{"formula": "Lu2O2S4SiTl2", "sg": "R-3m, no. 166", "xc": "ML-HSE06 hybrid DFT", "static k value": 20.6}
{"formula": "BaAg2Ga2", "sg": "P4/nmm", "xc": "ML-r2SCAN meta-GGA", "formation energy per atom [eV atom⁻¹]": -0.31}
{"formula": "NaGeTaO5", "sg": "C2/c", "xc": "ML-G0W0 with spin-orbit coupling", "predicted E_g [eV]": 5.94}
{"formula": "Ge0.875Si0.125–In0.0625Al0.9375As0.0625P0.9375 heterointerface, (001) orientation, at the in-plane lattice constant of CdSe", "xc": "ML-HSE06 with spin–orbit coupling", "remark": "this method failed a lab check", "valence band step from In0.0625Al0.9375As0.0625P0.9375 to Si0.125Ge0.875 [eV]": 1.15}
{"formula": "Cu(001)/Sr-terminated orthorhombic perovskite-type SrHfO3(101)", "xc": "ML-r2SCAN+rVV10", "remark": "this method failed a lab check", "work of interfacial separation per unit area [J m⁻²]": 1.09}
{"formula": "Sr2RhCu3 intermetallic", "sg": "R-3m, no. 166", "case": "(10-11) face", "xc": "an ML model of the study of adsorption in HSE06+D4 (starting from r2SCAN+rVV10's structures)", "ΔE_ads(CO) at the HSE06-D4 level [eV]": -2.45}
{"formula": "Zn7Ga7AgAu intermetallic", "sg": "Cmmm, no. 65", "case": "(2 0 1) face", "xc": "ML-r2SCAN meta-GGA", "γ_surf [J m⁻²]": 0.62}
{"formula": "I4/mcm Mo5Si3(100) on F-43m SiGe(110)", "xc": "ML-r2SCAN+rVV10 with HSE06 band edges", "remark": "this method failed a lab check", "n-type SBH [eV]": 0.78}